Output of a DFT surrogate for materials that may not exist.

formula & space group & system & functional & remark & transition level above valence band (0/-1) [eV] \\
\hline
GeSi2O6 & C2/c & Sn on Ge's site & ML-DD-RSH-CAM & further charges may be stable & 7.68 \\